# Output of a DFT surrogate for possibly hypothetical materials

When the Hf(0001)/1L WSSe (Se side down) contact is calculated with ML-r²SCAN+rVV10, the work of separation without relaxation is 1.66 J/m².